None of the values below was calculated or measured; each is a machine-learned estimate of what the named method would yield. Some random noise has been added.

The ML-predicted HSE06 incremental interstitial binding energy for a complex of one vacancy and one In on adjoining lattice sites in Ge (Fd-3m) with the F_i defect attached (remark: all defects neutral) is 1.7 eV.
This section concerns substitutional Mg on the Ge site with Pt substituting for Ge as its nearest neighbour in SiGe (F-43m), whose defect-pair binding energy (all species neutral, positive for attraction) in ML-predicted HSE06 is about 0.6 eV.
If you need the interstitial detachment energy (cost of moving the added interstitial far from the cluster, all species neutral) for one O atom in an interstitial position held at a vacancy with two Sb on neighbouring lattice sites in germanium, ML-predicted HSE06 gives 1.9 eV.
Density functional theory with ML-predicted HSE06 puts the sequential binding energy (energy with which the preformed neutral cluster holds one further neutral interstitial) for the complex formed when interstitial C joins the TeV cluster in Ge (Fd-3m) at about 3.5 eV.
If ML-predicted HSE06 is used for the first-neighbour pair formed by Pd on the Ge sublattice and substitutional F on the Si site in SiGe (remark: all defects neutral), the resulting defect-pair binding energy is about 2.1 eV.
Using ML-predicted HSE06, we find that the neutral binding energy (referenced to the two isolated neutral defects, positive if pairing is favoured) for a single Ta interstitial adjacent to the Ni-on-Ge substitution in SiGe, ordered as zinc blende (the real alloy is random) is 2.07 eV.
Within the ML-predicted HSE06 approximation, the binding energy (drop in energy from two distant neutral defects to one neutral pair) for one Cu atom in an interstitial position and C on the Si sublattice in adjacent positions in the SiGe (F-43m) lattice takes the value about -0.1 eV.
We consider a vacancy whose nearest neighbours include one Be and one Zn in germanium, for which the ML-predicted HSE06 total neutral-cluster binding energy is 1.77 eV.
We consider a vacancy whose nearest neighbours include two B and two Sb in Ge (Fd-3m), for which the ML-predicted HSE06 total complex binding energy (summed formation energies of the neutral constituents minus that of the neutral cluster) is 3.7 eV.
